Values estimated by a neural network (not simulated directly):

ML-r2SCAN+rVV10 run on KCl(100)/Ba2ZnN2(001) interface finished: closest atomic contact across the interface = 2.95 Å
ML-r2SCAN meta-GGA run on Ni4NbHf4P4 in I4/m finished: perceptual lightness L* = 73.3
ML-r2SCAN meta-GGA run on CrSr2MgN4 in P-1 finished: bulk modulus of elasticity = 96 GPa
ML-r2SCAN meta-GGA run on Pd7Gd3P4 in C2/m finished: product of bulk resistivity and mean free path (ρ0λ) along the optimal axis = 17.2 ×10⁻¹⁶ Ω m²
ML-r2SCAN meta-GGA run on WPb3Rh2PtIn3 in P4/mmm finished: cell volume per atom = 21.4 Å³/atom
ML-r2SCAN+U shifted to the HSE06 gap run on La2Mo2O7 in Pnnm finished: real part of the complex refractive index at 589 nm = 2.52
ML-r2SCAN meta-GGA run on GaY4Te2Se in P2/m finished: volume-normalized absorption cross section of a small nanosphere in water (700–1350 nm) = 10.6 μm²/μm³
ML-HSE06 hybrid DFT run on Hf2TiSe6 in P1 finished: predicted minimum direct band gap = 0.97 eV
ML-r2SCAN meta-GGA run on NiAlLa4 in Pmc21 finished: net spin moment = 0.004 μB/atom
ML-r2SCAN meta-GGA run on V5CdRb4O15At in P4 finished: largest shear component of the piezoelectric strain tensor = 23.1 pC/N
ML-r2SCAN meta-GGA run on LiUAgW2O10 in P-1 finished: conduction-band density-of-states effective mass = 18.7 m0
ML-r2SCAN+rVV10 run on NbB2(11-20)/CaTi2O4(001) interface finished: work function difference (NbB2 minus CaTi2O4) = 1.83 eV